Machine-learning estimates, not calculations

β-TeO3(0001) with a titanium disilicide (001) (Fddd) overlayer; ML-r2SCAN+rVV10 (remark: this method failed a lab check: work of separation); ideal work of separation (W_sep): 5.64 J/m²
rhombohedral Pd20Te7(01-12) with a tetragonal Mn3Ga(001) overlayer; ML-r2SCAN+rVV10; ideal work of separation (W_sep): 3.29 J/m²
hexagonal SrAgP(10-10) with a hexagonal tantalum diboride (10-11) overlayer; ML-r2SCAN+rVV10 (remark: this method failed a lab check: work of separation); ideal work of separation (W_sep): 0.84 J/m²
I4/mmm Ba2SnO4(001) on C2/m In2Si2O7(110); ML-r2SCAN+rVV10; ideal work of separation (W_sep): 0.76 J/m²
interface between sodium(110) and fluorite-structured nickel disilicide (110); ML-r2SCAN+rVV10 (remark: this method has passed no lab check, and failed one on pairs that react); separation work: 1.37 J/m²
rhombohedral diyttrium carbide (0001) with a cubic YPt3(111) overlayer; ML-r2SCAN+rVV10; ideal work of separation (W_sep): 3.53 J/m²
P-3m1 CaMg2Bi2(0001) on Pa-3 RuTe2(111); ML-r2SCAN+rVV10; ideal work of separation (W_sep): 1.13 J/m²
hexagonal copper scandium oxide (11-20) with an orthorhombic barium metasilicate (001) overlayer; ML-r2SCAN+rVV10; ideal work of separation (W_sep): 1.27 J/m²